Surrogate-model predictions

film of Ta5Si3 (110) (I4/mcm) on TbZn (100) (Pm-3m) | estimated r²SCAN+rVV10 | ideal work of separation 3.59 J/m²
film of ScS (100) (Fm-3m) on NaH (100) (Fm-3m) | estimated r²SCAN+rVV10 (remark: this method failed a lab check: work of separation) | ideal work of separation 0.52 J/m²
film of YSi2 (001) (I4_1/amd) on NbRh3 (111) (Pm-3m) | estimated r²SCAN+rVV10 | ideal work of separation 4.02 J/m²
film of ThP (100) (Fm-3m) on Sc2Si2O7 (010) (C2/m) | estimated r²SCAN+rVV10 (remark: this method failed a lab check: work of separation) | ideal work of separation 1.61 J/m²
Im-3m W(100) on P42/nmc HfO2(101) | estimated r²SCAN+rVV10 (remark: this method failed a lab check: work of separation) | ideal work of separation 2.67 J/m²
film of Nb4O5 (100) (P4_2/nmc) on NbGe2 (10-10) (P6_222) | estimated r²SCAN+rVV10 | ideal work of separation 3.73 J/m²
film of Co2B (110) (I4/mcm) on Pt6Si5 (001) (P2_1/m) | estimated r²SCAN+rVV10 | ideal work of separation 4.73 J/m²
Cmc21 Zn2PN3(100) on Ima2 Ca2Al2O5(010) | estimated r²SCAN+rVV10 | ideal work of separation 1.38 J/m²